Surrogate-model predictions for known or invented materials

We ran ML-HSE06 on PbPt3O7 (space group R-3m) and found that its formation energy is -0.6 eV per atom. When Ba4Ca3Mg3F19 (space group P-31m) is calculated with ML-r²SCAN, the formation energy is -3.9 eV per atom. We ran ML-r²SCAN on AcGe2HSe2S (space group P21) and found that its formation energy is -0.9 eV per atom. When Sr3Ga2As4 (space group C2/c) is calculated with ML-r²SCAN+rVV10, the formation energy is -1.1 eV per atom. We ran ML-r²SCAN on Zr3ScAs2Pt2 (space group Fmm2) and found that its formation energy is -1.2 eV per atom. When PtTa2Te4 (space group C2/m) is calculated with ML-r²SCAN, the formation energy is -0.4 eV per atom. We ran ML-HSE06 on MgRu(SO4)2 (space group C2/m) and found that its formation energy is -1.5 eV per atom. We ran ML-r²SCAN+U on SrCaTi4Co2Hg3O16 (space group I41/a) and found that its formation energy is -2.3 eV per atom.